Crystal	Space group	Functional	Plasma frequency [eV]
YCdSb	P4̄2m, No. 111	ML-r²SCAN+rVV10	2.40